Surrogate-model predictions

ML-r2SCAN+rVV10 gives a tetragonal InGaAs2(001) [zincblende (100)]/cubic Cu3TaSe4(110) stack a work of separation of 0.6 J/m².
ML-r2SCAN+rVV10 predicts that an AlB2-type ThNi2(0001)/trigonal Ag2F(10-10) stack has a work of separation of 3.6 J/m².
ML-r2SCAN+rVV10 predicts that an orthorhombic InS(010)/cubic SrTiO3(110) stack has a work of separation of 0.8 J/m².
ML-r2SCAN+rVV10 predicts that a cubic YH2(111)/cubic CsH(100) stack (remark: this method failed a lab check: work of separation) has a work of separation of 0.5 J/m².
ML-r2SCAN+rVV10 predicts that P4/nmm ZrS(001) on P63/mmc InSe(0001) (remark: this method failed a lab check: work of separation) has a work of separation of 0.5 J/m².
ML-r2SCAN+rVV10 gives a tetragonal TaO2(100)/α-SeO2(100) stack (remark: this method failed a lab check: work of separation) a work of separation of 1 J/m².
ML-r2SCAN+rVV10 predicts that a cubic Fe(110)/orthorhombic InS(010) stack (remark: this method failed a lab check: work of separation) has a work of separation of 2.9 J/m².
ML-r2SCAN+rVV10 gives a tetragonal MgAs4(101)/tetragonal WO3(001) stack a work of separation of 0.8 J/m².
ML-r2SCAN+rVV10 gives I41/amd Sn(100) on F-43m YPtSb(110) (remark: this method failed a lab check: work of separation) a work of separation of 1.4 J/m².
ML-r2SCAN+rVV10 predicts that Pm-3m SmRh(111) on Pm-3m Ti3InN(111) has a work of separation of 3.4 J/m².
ML-r2SCAN+rVV10 gives CaMoO4(112) with an AgMg(110) overlayer (remark: this method failed a lab check: a work of adhesion's change between two substrates) a work of separation of 0.8 J/m².
ML-r2SCAN+rVV10 predicts that an orthorhombic HfTe5(021)/hexagonal AlB2(0001) stack has a work of separation of 1 J/m².